Compound; Space group; Case; Method; Remark; Result
non-crystalline Zr16.7Al12.7Si6.9O58.6N5.1; -; -; ML-r2SCAN meta-GGA; a learned potential made the glass; static dielectric constant 14
gallium nitride (0001) contacted by manganese monosilicide; -; -; ML-r2SCAN with HSE06 band edges; this method failed a lab check; electron barrier height 0.8 eV
c-BN (001) contacted by Y3Si5; -; -; ML-r2SCAN with HSE06 band edges; this method failed a lab check; electron barrier height 3.3 eV
interface of β-In0.5Ga1.5O3 with β-Al0.25In0.5Ga1.25O3 (substrate: β-Al0.25Ga1.75O3(−201)); -; -; an ML model of a dielectric-dependent hybrid with spin–orbit coupling; this method failed a lab check; valence band offset of the first layer with respect to the second layer -0.1 eV
Zn3Si2O5(OH)4; P31m; -; ML-r2SCAN+rVV10; without LO-TO splitting; highest optical phonon frequency at Γ 3775 1/cm
zinc (0001)/lithium tantalate (10−10) interface; -; -; ML-r2SCAN+rVV10; this method failed a lab check; interface separation energy 0.5 J/m2
ordered Mg0.5Zn0.5Cu2; #216; -; ML-r2SCAN meta-GGA; -; predicted energy gap 0.0 eV
CaCdIn2; #123; -; ML-r2SCAN meta-GGA; -; electron-phonon resistivity at 300 K 13 μΩ cm
K2MgF4; #6; -; ML-HSE06 hybrid DFT; -; predicted energy gap 8.8 eV
NaScHfO4; #26; -; ML-r2SCAN meta-GGA; without LO-TO splitting; highest optical phonon frequency at Γ 752 1/cm
silver (111)/yttrium phosphate (100) interface; -; -; ML-r2SCAN+rVV10 with HSE06 band edges; -; electron barrier height 3.6 eV
RbCaCl3 (rubidium calcium trichloride); #62; -; ML-r2SCAN and r2SCAN+rVV10; -; high-frequency dielectric constant ε∞ 2.6
amorphous iron-nickel-hafnium (54 at.% Fe, 29 at.% Ni and 17 at.% Hf); -; -; ML-r2SCAN meta-GGA; "a learned potential made the glass; the modulus is about 15% above a fully relaxed glass's"; modulus of elasticity in tension 130 GPa
Co7ZnB4; Pmm2; -; ML-r2SCAN meta-GGA; -; compression modulus 244 GPa
amorphous Ge40Pt34Ta26 oxide; -; -; ML-r2SCAN meta-GGA; a learned potential made the glass; formation energy -2.2 eV atom⁻¹
AlSbSe; #14; -; ML-r2SCAN meta-GGA; -; heat of formation -0.5 eV atom⁻¹
Zr (zirconium); #194; Ti in dilute solid solution; ML-r2SCAN meta-GGA; -; ΔH_sol (elemental solute reference) 0.3 eV
non-crystalline (Hf0.96Ti0.04)O2; -; -; ML-r2SCAN with HSE06's shift; "a learned potential made the glass; this method failed a lab check"; predicted Tauc gap energy ET 4.8 eV
amorphous Ta0.7Ge0.3O2.35 on GaN; -; -; ML-r2SCAN with hybrid band edges; "a learned potential made the glass; this method failed a lab check"; ΔEc (insulator relative to the semiconductor) 1.5 eV
SiO(SeO3); #14; (110) surface; ML-r2SCAN+rVV10; -; IP 7.6 eV
cubic hafnium nitride (100)/cubic aluminum phosphide (110) interface; -; -; ML-r2SCAN+rVV10 with HSE06 band edges; this method failed a lab check; electron barrier height 0.8 eV
TbMo2SiC; Cmcm; -; ML-r2SCAN meta-GGA; -; plasma energy ħω_p 3.3 eV
Ni2LaAs4; #166; -; ML-r2SCAN meta-GGA; -; modulus of rigidity 41 GPa
Hf (hafnium metal); #194; Ag in dilute solid solution; ML-r2SCAN meta-GGA; -; ΔH_sol (elemental solute reference) 0.4 eV